* P-1 Fe3Al2Si3(001) on P-62m Pd2Ge(10-10), fit 2: ML-r²SCAN+rVV10 (remark: this method failed a lab check) work of separation 3.42 J/m²
* cubic PtIn$_{2}$(110) with a cubic LiF(100) overlayer: ML-r²SCAN+rVV10 (remark: this method failed a lab check) work of separation 0.31 J/m²
* I4/mmm ZrH2(112) on R-3m LiRhO2(0001): ML-r²SCAN+rVV10 (remark: this method failed a lab check) work of separation 1.69 J/m²
* tetragonal AlInAs$_{2}$(001) [zincblende (100)] with a hexagonal TaB$_{2}$(10$\bar{1}$1) overlayer: ML-r²SCAN+rVV10 (remark: this method failed a lab check) work of separation 1.12 J/m²
* SrPdSe$_{2}$(110) (Cmcm) with a cubic DyH$_{2}$(111) overlayer: ML-r²SCAN+rVV10 (remark: this method failed a lab check) work of separation 1.42 J/m²
* Fm-3m SrF2(111) on Cmcm La3TaO7(110): ML-r²SCAN+rVV10 (remark: this method failed a lab check) work of separation 0.86 J/m²
* hexagonal YSi$_{2}$(10$\bar{1}$0) with an orthorhombic Cu$_{2}$HgSiSe$_{4}$(010) overlayer, lattice match 2: ML-r²SCAN+rVV10 (remark: this method failed a lab check) work of separation 0.69 J/m²
* cubic Cu$_{2}$O(110) with a tetragonal Mo$_{2}$B(211) overlayer, lattice match 2: ML-r²SCAN+rVV10 (remark: this method failed a lab check) work of separation 2.97 J/m²
* orthorhombic YGe$_{3}$(010) with a cubic Cs(110) overlayer: ML-r²SCAN+rVV10 (remark: this method failed a lab check) work of separation 1.17 J/m²
* tetragonal Pt$_{2}$Si(101) with a cubic Ag(100) overlayer: ML-r²SCAN+rVV10 (remark: this method failed a lab check) work of separation 2.33 J/m²
* cubic MgO(100) with a hexagonal NbAu$_{2}$(10$\bar{1}$0) overlayer, lattice match 2: ML-r²SCAN+rVV10 (remark: this method failed a lab check) work of separation 1.37 J/m²
* orthorhombic Ba$_{3}$GeO(010) with a cubic Cu$_{2}$O(110) overlayer: ML-r²SCAN+rVV10 (remark: this method failed a lab check) work of separation 1.92 J/m²
* C2/m Ta2Te3(20-1) on P3221 SiO2(10-10): ML-r²SCAN+rVV10 (remark: this method failed a lab check) work of separation 0.43 J/m²
* tetragonal SnO(001) with a cubic RuAl(110) overlayer: ML-r²SCAN+rVV10 (remark: this method failed a lab check) work of separation 1.67 J/m²
* orthorhombic TlF(100) with a hexagonal Hf(0001) overlayer: ML-r²SCAN+rVV10 (remark: this method failed a lab check) work of separation 1.04 J/m²
* cubic GaSb(110) with a tetragonal Ti$_{5}$Si$_{4}$(001) overlayer: ML-r²SCAN+rVV10 (remark: this method failed a lab check) work of separation 1.85 J/m²
* trigonal HfSe$_{2}$(0001) with a tetragonal Nb$_{5}$Se$_{4}$(110) overlayer: ML-r²SCAN+rVV10 (remark: this method failed a lab check) work of separation 0.55 J/m²
* R-3m Al4C3(0001) on C2221 Y3TaO7(110): ML-r²SCAN+rVV10 (remark: this method failed a lab check) work of separation 1.29 J/m²
* P4/nmm BiOBr(001) on P-3m1 La2O2S(0001): ML-r²SCAN+rVV10 (remark: this method failed a lab check) work of separation 0.32 J/m²
* tetragonal NbP(101) with a cubic YZn(111) overlayer: ML-r²SCAN+rVV10 (remark: this method failed a lab check) work of separation 3.33 J/m²
* orthorhombic SrNbO$_{3}$(010) with a cubic Rh(111) overlayer: ML-r²SCAN+rVV10 (remark: this method failed a lab check) work of separation 2.99 J/m²
* orthorhombic Pt$_{3}$Ge$_{2}$(100) with a tetragonal Ti$_{4}$O$_{5}$(101) overlayer, lattice match 2: ML-r²SCAN+rVV10 (remark: this method failed a lab check) work of separation 3.97 J/m²
* orthorhombic CuSbS$_{2}$(001) with a cubic NbN(100) overlayer: ML-r²SCAN+rVV10 (remark: this method failed a lab check) work of separation 1.19 J/m²
* monoclinic Ir$_{4}$Si$_{5}$(10$\bar{1}$) with a monoclinic YTaO$_{4}$(001) overlayer: ML-r²SCAN+rVV10 (remark: this method failed a lab check) work of separation 1.50 J/m²
* cubic Ta(110) with a tetragonal BaWO$_{4}$(101) overlayer: ML-r²SCAN+rVV10 (remark: this method failed a lab check) work of separation 1.24 J/m²
* trigonal SiO$_{2}$(01$\bar{1}$1) with an orthorhombic SiS$_{2}$(010) overlayer: ML-r²SCAN+rVV10 (remark: this method failed a lab check) work of separation 0.45 J/m²
* rhombohedral Bi$_{2}$Te$_{2}$Se(0001) with a cubic Nb(100) overlayer: ML-r²SCAN+rVV10 (remark: this method failed a lab check) work of separation 2.29 J/m²
* Pm-3m KHgF3(100) on P4/ncc Sr3SiO5(101): ML-r²SCAN+rVV10 (remark: this method failed a lab check) work of separation 1.84 J/m²
* HfO$_{2}$(010) (Pbca) with a hexagonal MoN(10$\bar{1}$0) overlayer: ML-r²SCAN+rVV10 (remark: this method failed a lab check) work of separation 2.87 J/m²
* trigonal MgCl$_{2}$(0001) with a trigonal Sb$_{2}$Te(0001) overlayer: ML-r²SCAN+rVV10 (remark: this method failed a lab check) work of separation 0.18 J/m²
* Fm-3m Xe(100) on F-43m NbRuSb(110): ML-r²SCAN+rVV10 (remark: this method failed a lab check) work of separation 0.24 J/m²
* I4/mcm Mo5Ge3(101) on P-4m2 AlInP2(100) [zincblende (110)]: ML-r²SCAN+rVV10 (remark: this method failed a lab check) work of separation 2.29 J/m²